Zn₂SnSiP₄ [I-4], at T = 300 K
functional: ML-DFT (r2SCAN)
lattice thermal conductivity κ_pure of isotopically pure material: 28.7 W m⁻¹ K⁻¹

RuAl(110) on BeAl2O4(101) (olivine structure)
functional: ML-r²SCAN+rVV10 with HSE06 band edges
φBn: 4.51 eV

ScP (scandium phosphide) [Pnma]
functional: ML-DFT (r2SCAN)
plasma frequency ωp: 1.86 eV

Fr₂HgF₄ [Pbam], (100) facet
functional: ML-r²SCAN+rVV10
surface formation energy: 0.35 J m⁻²